Properties predicted by machine learning for real and hypothetical materials

Calculations on La0.5Y0.5Al0.75Sc0.25O3/BaTiO3 on NdScO3(001) with an ML model of a dielectric-dependent hybrid + SOC (remark: this method failed a lab check) yield an electron barrier from the first layer into the second of -3.0 eV.
With ML-r2SCAN+rVV10 with HSE06 band edges, we obtain for rhombohedral CsICl2(0001) on an orthorhombic Rh2O3(100) substrate a valence offset (film less substrate) of -0.6 eV.
With ML-r2SCAN+rVV10, we obtain for Pm-3m YPt3(111) on Pnnm OsSb2(101), fit 2 (remark: this method failed a lab check) a work of separation of 2.9 J/m².
Calculations on MoS2 monolayer/Pd(111) with ML-r2SCAN+rVV10 yield a unrelaxed work of separation of 1.5 J/m².
With ML-r2SCAN+rVV10, we obtain for hexagonal GaS(0001) deposited on ferroelectric orthorhombic HfO2(210) (remark: this method failed a lab check) a work of separation of 0.5 J/m².
With ML-r2SCAN, we obtain for the (0001) face of ordered Rb0.5Li0.5AsO2 (R-3m, rhombohedral) an ionization energy of 4.0 eV.
Calculations on the GaAs/GaP heterojunction, strained to GaAs (001) with ML-HSE06 + SOC (remark: this method failed a lab check) yield an electron barrier from the first layer into the second of 0.0 eV.
Calculations on a film of crystalline Hf3Au on amorphous HfO2, interfacial oxygen 4.5 nm⁻² with ML-r2SCAN (remark: a learned potential made the glass; this method failed a lab check) yield an effective work function of 3.6 eV.